Machine-learning estimates, not calculations

{"compound": "cubic Y2O3", "space_group": "Ia-3", "system": "Ca on Y's site next to Sc on Y's site", "method": "estimated HSE06", "binding energy (positive if they attract) (Fermi level at mid-gap) [eV]": 0.07}
{"compound": "baddeleyite (ZrO2)", "system": "N_O substitutional defect paired with interstitial N at nearest-neighbour distance", "method": "estimated HSE06", "defect-pair binding energy for N_O(+4) + N_i(+3) → N_O–N_i(+7) [eV]": -0.7}
{"compound": "β-Ga2O3", "system": "complex of a N atom occupying an O site and a Sc atom occupying a Ga site", "method": "estimated HSE06", "remark": "shallow levels aren't counted", "+4/+2 thermodynamic level (from VBM) [eV]": 0.77}
{"compound": "zinc-blende GaSb", "system": "single W atom replacing Ga immediately neighbouring Sr at a site normally held by Ga", "method": "ML-estimated HSE06", "remark": "shallow levels aren't counted", "transition level below conduction band (0/-1) [eV]": 0.05}
{"compound": "4H-SiC", "system": "B at a site normally held by Si next to the Cl-on-Si substitution", "method": "estimated HSE06", "remark": "shallow levels aren't counted", "E(-1/-2) − E_VBM [eV]": 2.92}
{"compound": "InGaZnO4", "space_group": "P2/m", "system": "Al substituting for Zn paired with Cd on the Ga site, an ordered alloy", "method": "ML-estimated HSE06", "remark": "shallow levels aren't counted", "location of ε(+1/0) above the valence band edge [eV]": 0.32}
{"compound": "wurtzite GaN", "space_group": "P63mc", "system": "complex of Mg at a Ga site and a H interstitial", "method": "estimated HSE06", "complex binding energy with E_F at the conduction band's bottom [eV]": 0.38}
{"compound": "bixbyite In2O3", "system": "F_O-Sr_In pair", "method": "estimated HSE06", "remark": "shallow levels aren't counted", "+1/0 level relative to the VBM [eV]": 0.33}
{"compound": "alpha-quartz SiO2", "space_group": "P3221", "system": "Te in place of one O atom next to a Cu interstitial", "method": "ML-predicted HSE06", "reaction energy gain for Te_O(0) + Cu_i(-1) → Te_O–Cu_i(-1) [eV]": 1.21}
{"compound": "m-HfO2", "system": "N_O substitution next to a Mn atom at an interstitial site", "method": "ML-predicted HSE06", "remark": "shallow levels aren't counted", "ε(+1/0) measured down from the conduction band edge [eV]": 2.57}
{"compound": "hexagonal GeO2", "system": "Co_i interstitial next to an extra, interstitial Cu atom", "method": "surrogate HSE06", "binding energy (positive if they attract) (Co_i(+1) + Cu_i(-1) → Co_i–Cu_i(0)) [eV]": 1.63}
{"compound": "bulk hexagonal BN", "system": "C_B-Ge_B pair", "method": "estimated HSE06", "pair binding energy at total charge +2 [eV]": -0.84}